Compound; Functional; Remark; Unrelaxed work of separation [J/m²]
HfCa electrode on ZrO2; ML-r2SCAN meta-GGA; a learned potential made the glass; 3.5
BeHf on amorphous ZrO2; ML-r2SCAN meta-GGA; a learned potential made the glass; 4.3
AlSi on amorphous HfO2; ML-r2SCAN meta-GGA; a learned potential made the glass; 2.4
crystalline VWC2 on amorphous HfO2 with 2 O/nm² between them; ML-r2SCAN meta-GGA; a learned potential made the glass; 2.6
Be3Zr electrode on HfO2; ML-r2SCAN meta-GGA; a learned potential made the glass; 3.4
largely disordered Zr3Os electrode on Al2O3; ML-r2SCAN meta-GGA; a learned potential made the glass; 4.0
Mg3Ca electrode on HfSiO4; ML-r2SCAN meta-GGA; a learned potential made the glass; 1.9
crystalline NiRh electrode on Al2O3; ML-r2SCAN meta-GGA; a learned potential made the glass; 1.3
Re3Mo electrode on HfSiO4; ML-r2SCAN meta-GGA; a learned potential made the glass; 1.7
crystalline RuTa on amorphous ZrO2 with 7 O/nm² between them; ML-r2SCAN meta-GGA; a learned potential made the glass; 3.0
crystalline Ta3NbN4 electrode on HfO2, interfacial oxygen 4.5 nm⁻²; ML-r2SCAN meta-GGA; a learned potential made the glass; 4.8
AlAu electrode on HfSiO4; ML-r2SCAN meta-GGA; a learned potential made the glass; 1.1
CdTi electrode on SiO2; ML-r2SCAN meta-GGA; a learned potential made the glass; 0.5
Cr3Lu on amorphous SiO2; ML-r2SCAN meta-GGA; a learned potential made the glass; 2.4
SrTc on amorphous Al2O3; ML-r2SCAN meta-GGA; a learned potential made the glass; 2.2
AuCa electrode on HfO2; ML-r2SCAN meta-GGA; a learned potential made the glass; 2.3
crystalline ScN electrode on ZrO2, interfacial oxygen 7 nm⁻²; ML-r2SCAN meta-GGA; a learned potential made the glass; 4.0
crystalline Cu electrode on ZrO2; ML-r2SCAN meta-GGA; a learned potential made the glass; 0.8
largely disordered Tl electrode on Al2O3; ML-r2SCAN meta-GGA; a learned potential made the glass; 0.3
largely disordered PtTi on amorphous Al2O3 with 2 O/nm² between them; ML-r2SCAN meta-GGA; a learned potential made the glass; 3.3
crystalline Nb3Ir electrode on ZrO2, interfacial oxygen 2 nm⁻²; ML-r2SCAN meta-GGA; a learned potential made the glass; 3.8
Al3W on amorphous HfO2; ML-r2SCAN meta-GGA; a learned potential made the glass; 1.9
crystalline W3ZrN4 electrode on HfO2; ML-r2SCAN meta-GGA; a learned potential made the glass; 1.5
Os3Ru electrode on HfSiO4, interfacial oxygen 4.5 nm⁻²; ML-r2SCAN meta-GGA; a learned potential made the glass; 1.1